Wherever a method is named below, the value is a machine-learned estimate of what it would give, not a calculation or measurement. Some random noise has been added.

Applied to Nb at an interstitial site trapped by the Ga4V complex in diamond cubic Si (Fd-3m), ML-estimated HSE gives the interstitial trapping energy (energy before capture minus energy after, neutral charge states throughout) as 1.9 eV.
System: Y on Si's site next to interstitial Ta in diamond cubic Si (Fd-3m); functional: ML-estimated HSE; binding energy (positive if they attract) (between neutral defects): about 2.5 eV.
The entry for C on Si's site next to interstitial Zr in diamond cubic Si (Fd-3m) records the ML-estimated HSE binding energy (positive if they attract) (between neutral defects) as 0.4 eV.
Applied to B on Ge's site next to Ni on Ge's site in zinc-blende SiGe (F-43m, an ordered alloy), ML-estimated HSE gives the binding energy (> 0 is attractive) for neutral defects as 0.2 eV.
As for a hafnium–gold defect pair (Hf_Ge–Au_Ge) in zinc-blende Si0.5Ge0.5 (an ordered alloy), the pairing energy (positive means attraction) for neutral defects with ML-estimated HSE comes out at 0.6 eV.
The value we adopt for the ML-estimated HSE binding energy (positive if they attract) (between neutral defects) of Ca on Si's site next to Mg on Ge's site in zinc-blende SiGe (F-43m, an ordered alloy) is 2.78 eV.
The pairing energy for neutral pair from neutral constituents (positive = bound) for Cd on Si's site next to interstitial Cr in diamond cubic Si (Fd-3m), according to ML-estimated HSE, is about 2.0 eV.
Question: For a vacancy with two P and one Si on neighbouring lattice sites in diamond-cubic Ge (remark: all defects neutral), what is the total binding energy in ML-estimated HSE? Answer: 2.4 eV.
